## Ag6ZnGa2 [C2/m], (10-1) surface
ML-r2SCAN meta-GGA results
WF: 4.4 eV